Surrogate-model predictions for known or invented materials:

| Crystal | Symmetry | Method | Remark | Result |
|---|---|---|---|---|
| NaHoS₂ | #166 | ML-HSE06 | - | electronic dielectric constant 4.66 |
| junction between PbHfₓGe₁₋ₓO₃ (x = 0.5) and NaₓAg₁₋ₓTaO₃ (x = 0.5) on SrZr₀.₂₅Ti₀.₇₅O₃(001) | - | an ML model of a dielectric-dependent hybrid + SOC | this method failed a lab check | valence band lineup (PbHf₀.₅Ge₀.₅O₃ measured from Na₀.₅Ag₀.₅TaO₃) 0.34 eV |